Task: estimate the ML-r2SCAN result for monoclinic Ca2GaGeP [P2_1/m] (at a temperature of 300 K).
Answer: LTC along the c-axis 1.50 W/m-K

Q: What does ML-r2SCAN+rVV10 give for trigonal As2CdLi2Sr [P3m1] (at a temperature of 300 K)?
A: The LTC along the c-axis is 2.17 W/m-K.